Machine-learning estimates, not calculations

bcc Cs(110) grown on hexagonal Tm(0001) by ML-r²SCAN+rVV10 → work of separation 0.7 J/m²
In(101) on VSi2(0001) (C40 structure) by ML-r²SCAN+rVV10 (remark: this method has passed no lab check, and failed one on pairs that react) → work of separation 1.6 J/m²
P63/mmc InGaO3(0001) on R-3m RbNdO2(10-14) by ML-r²SCAN+rVV10 → work of separation 1.3 J/m²
R-3m PtCoO2(0001) on I4/mmm NbGa3(101) by ML-r²SCAN+rVV10 → work of separation 5.3 J/m²
R-3 BaSnF6 (01-12) covered by Cmcm ZrSi (001) by ML-r²SCAN+rVV10 (remark: this method failed a lab check: work of separation) → work of separation 1.7 J/m²
hexagonal LaGa<sub>2</sub>(0001) grown on cubic TaC(100) by ML-r²SCAN+rVV10 → work of separation 1.9 J/m²
trigonal Co<sub>2</sub>AlSi<sub>2</sub>(0001) grown on MAX-phase Zr<sub>2</sub>InN(0001) by ML-r²SCAN+rVV10 → work of separation 4.2 J/m²
P212121 BeO2H2(011) on R-3m KErTe2(10-11) by ML-r²SCAN+rVV10 → work of separation 0.5 J/m²
Ba(110)/LiTaO<sub>3</sub>(10−10) interface by ML-r²SCAN+rVV10 (remark: this method failed a lab check: a work of adhesion's change between two substrates) → work of separation 1.2 J/m²
cubic CoAl(110) grown on trigonal ZrSe<sub>2</sub>(0001) by ML-r²SCAN+rVV10 (remark: this method failed a lab check: work of separation) → work of separation 0.9 J/m²
TaN(10-11) (P-62m) grown on L12 TmIn<sub>3</sub>(100) by ML-r²SCAN+rVV10 → work of separation 2.4 J/m²
tetragonal Bi<sub>2</sub>O<sub>2</sub>Se(101) grown on orthorhombic Bi<sub>2</sub>O<sub>2</sub>S(110) by ML-r²SCAN+rVV10 → work of separation 1.3 J/m²
cubic Rb<sub>3</sub>AuO(100) grown on layered perovskite Ca<sub>3</sub>Ti<sub>2</sub>O<sub>7</sub>(100) by ML-r²SCAN+rVV10 → work of separation 0.5 J/m²
cubic RuAl(111) grown on orthorhombic Cu<sub>2</sub>GeTe<sub>3</sub>(101) by ML-r²SCAN+rVV10 → work of separation 3.4 J/m²
Pn-3m Ag2O(110) on P-4m2 InGaAs2(100) [zincblende (110)] by ML-r²SCAN+rVV10 → work of separation 1.4 J/m²
CaF2-type NiSi<sub>2</sub>(111) grown on cubic RbAu(110) by ML-r²SCAN+rVV10 (remark: this method failed a lab check: work of separation) → work of separation 1.2 J/m²